Properties predicted by machine learning for materials that may not exist (not first-principles results).

When a-GaGeSeS (atomic ratio Ga:Ge:Se:S = 20:19:54:7) is calculated with ML-r2SCAN (remark: a learned potential made the glass), the zero-frequency dielectric constant is 13. We ran ML-HSE06 on the $\mathrm{N_{O}}$ defect in triclinic LaCu$_{2}$InO$_{5}$ (#2) (remark: further charges may be stable) and found that its (+/0) donor level above the valence band is 0.6 eV. We ran ML-r2SCAN on the (10$\bar{1}$1) face of hexagonal CaLaCu$_{7}$P$_{5}$ (#191) and found that its adsorption energy E$_{ads}$ of F at the r2SCAN level is -1.6 eV. When orthorhombic NbVPN (#71) is calculated with ML-r2SCAN, from the Fermi surface, the direction-averaged plasma frequency is 2.5 eV.